Machine-learning estimates, not calculations

Q: What does ML-HSE06 give for a complex of K at an Al site and substitutional Zr on the Al sublattice in α-Al2O3?
A: The fixed-charge binding energy for K_Al(0) + Zr_Al(+1) → K_Al–Zr_Al(+1) is 0.72 eV.

Q: What does estimated HSE06 give for a nearest-neighbor pair of a Re_Hf substitution and substitutional indium on the hafnium sublattice in HfO2 (Pca21)?
A: The binding energy (Fermi level at mid-gap) is 0.23 eV.

Q: What does surrogate HSE06 give for the nearest-neighbour configuration of Zn occupying one Zr site and the Li interstitial in Hf0.5Zr0.5O2 in hafnia's polar orthorhombic form, with Hf and Zr in alternate (001) planes?
A: The energy gain upon Zn_Zr(-2) + Li_i(-1) → Zn_Zr–Li_i(-3) is 1.01 eV.

Task: estimate the estimated HSE06 result for a complex of an extra, interstitial nitrogen atom and interstitial oxygen in wurtzite GaN.
Answer: association energy for N_i(+1) + O_i(0) → N_i–O_i(+1) 1.32 eV

Task: estimate the surrogate HSE06 result for the Ag_Zr-K_Zr pair in monoclinic ZrO2 (P21/c).
Answer: binding energy associated with Ag_Zr(-2) + K_Zr(-1) → Ag_Zr–K_Zr(-3) 1.02 eV

Task: estimate the estimated HSE06 result for the first-neighbour pair formed by Be on the Si sublattice and the B-on-Si substitution in SiGe, ordered as zinc blende (the real alloy is random).
Answer: defect-pair binding energy for B_Si(-1) + Be_Si(-2) → B_Si–Be_Si(-3) -0.69 eV

Task: estimate the ML-HSE06 result for Mg on B's site next to a vacancy of B in h-BN (P63/mmc).
Answer: binding energy (Fermi level at the valence band's top) 4 eV

Q: What does ML-HSE06 give for the Sr_B-Y_B pair in cubic BAs (F-43m)?
A: The binding energy of the complex formed via Sr_B(+1) + Y_B(0) → Sr_B–Y_B(+1) is 0.52 eV.

Q: What does ML-estimated HSE06 give for a complex of a single Zr atom replacing Al and Sr substituting for Al at nearest-neighbour separation in wurtzite AlN?
A: The equilibrium binding energy at the valence band's top is -0.21 eV.

Q: What does estimated HSE06 give for the nearest-neighbour configuration of the La_Mg substitutional defect and one Mg atom in place of a host O atom in rock-salt MgO?
A: The binding energy of the neutral pair is 3.06 eV.

Q: What does ML-HSE06 give for substitutional Ba on the Zn sublattice next to In substituting for Zn in zincite (ZnO)?
A: The Fermi-level-dependent binding energy at the valence band's top is -0.01 eV.

Q: What does ML-predicted HSE06 give for substitutional C on the Ga sublattice next to C in place of one O atom in β-Ga2O3?
A: The binding energy evaluated at the host's own trapped hole's level is 0.96 eV.

Task: estimate the ML-estimated HSE06 result for Ge on the C sublattice directly beside Co at an interstitial site in diamond.
Answer: stabilization energy of the pair in Ge_C(0) + Co_i(-1) → Ge_C–Co_i(-1) 0.69 eV

Q: What does ML-predicted HSE06 give for a complex of B on the C sublattice and a single F atom replacing C at nearest-neighbour separation in 4H-SiC?
A: The binding energy for B_C(-1) + F_C(+3) → B_C–F_C(+2) is 1.59 eV.

Q: What does surrogate HSE06 give for a vacant Ga site with Zr on the Ga sublattice as its nearest neighbour in zinc-blende GaSb?
A: The binding energy of the neutral pair is 1.22 eV.

Q: What does estimated HSE06 give for C at a site normally held by S immediately neighbouring Hf occupying one Zn site in zinc-blende ZnS?
A: The binding energy (positive if they attract) (C_S(0) + Hf_Zn(+2) → C_S–Hf_Zn(+2)) is 0.52 eV.